| compound | theory | remark | Young's modulus [GPa] |
|---|---|---|---|
| amorphous Mg42Ni31Sc27 oxynitride with 43% N | ML-r²SCAN+rVV10 | a learned potential made the glass | 122 |
| amorphous silicon barium bismuth oxide (Si0.54Ba0.29Bi0.17O1.625) | ML-r²SCAN+rVV10 | a learned potential made the glass | 50.9 |